{"formula": "amorphous Ge20S72As8", "xc": "an ML model of a learned potential", "ρ_mass [g/cm³]": 2.4}